Calculated results with some random noise added

With approximate HSE06, we obtain for Cd on Ga's site next to Mg on Ga's site in α-GaN an equilibrium binding energy at the valence band's top of 0.68 eV.
With approximate r2SCAN, we obtain for W_Ge with a neighbouring V_Ge with charge -2 in GeO2 (P42/mnm) (rutile) a migration energy (along [0 0 1]) of 4.25 eV.
Calculations on a complex of W at an In site and a Zr_In substitution in bixbyite In2O3 (Ia-3) with approximate HSE06 yield an energy lowering upon pairing, W_In(+3) + Zr_In(+1) → W_In–Zr_In(+4) of -1.09 eV.
Calculations on F on O's site next to N on O's site in β-Ga2O3 with approximate HSE06 yield a reaction energy gain for F_O(+1) + N_O(+1) → F_O–N_O(+2) of -0.5 eV.